In place of calculations or measurements, all entries below give a machine-learned model's estimate of what the named method would yield. Some random noise has been added.

Modelling the Cu(111)/Li2SiO3(100) interface after the addition of 5.4 O atoms per square nanometre (remark: not checked against measurements) with ML-predicted r²SCAN, one finds that the relaxed separation energy per unit area is 0.2 J/m2.
System: the GdSi/SiGe(110) heterointerface hosting an interstitial S atom (remark: an idealized interface); functional: ML-predicted r²SCAN; segregation energy: about -6.70 eV.
Note that the ML-predicted HSE binding energy (positive if they attract) (between neutral defects) for the palladium-rhenium pair (Pd<sub>Si</sub>–Re<sub>Ge</sub>) in zinc-blende SiGe (F-43m, ordered alloy structure) is 1.0 eV.
The ML-predicted HSE prediction for the E_bind (neutral pair from neutral constituents, energy released on pairing) of Ru replacing Al adjacent to a Co interstitial in AlAs is 1.1 eV.
In the case of W(110) on Ta2C(01-11) with Mn at a coverage of 1/3 ML between them (remark: this method has passed no lab check, and failed one on pairs that react), the interfacial work of separation (both surfaces relaxed, impurity retained by the one that binds it more strongly) from ML-predicted r2SCAN+rVV10 is 4.41 J/m2.
The ML-predicted HSE data give the complex binding energy (energy released on pairing) for neutral pair from neutral constituents for the (Be_Ge + Mo_i) complex in rutile germanium(IV) oxide as 7.51 eV.
Entry for the S_Si–Y_Ge pair in zinc blende Si₀.₅Ge₀.₅ (ordered alloy): ML-predicted HSE binding energy (neutral defects, > 0 is attractive) = about 3.61 eV.
ML-predicted HSE puts the E_bind for neutral defects (positive if bound) for a fluorine-for-germanium substitution next to a palladium-for-silicon substitution in zinc-blende SiGe (chemically ordered alloy) at 2.5 eV.
The value we adopt for the ML-predicted HSE binding energy (positive if they attract) (between neutral defects) of a defect pair of a strontium substitutional and the oxygen interstitial (Sr_Si–O_i) in Si-I is 2.11 eV.
At the ML-predicted r2SCAN+rVV10 level, the separation energy per unit area (after relaxation, impurity kept on the side that minimizes the energy) for Pd(001) bonded to O-terminated PtCoO2(0001) with 11.0 atoms/nm² of Cl in between (remark: this method has passed no lab check, and failed one on pairs that react) is about 0.4 J/m2.
Modelling NiAl(110)/CoSi2(111) with O at a coverage of 1/3 ML between film and substrate (remark: this method has passed no lab check, and failed one on pairs that react) with ML-predicted r2SCAN+rVV10, one finds that the work of separation (relaxed, with the impurity staying on whichever surface gives the lower energy) is about 2.14 J/m2.
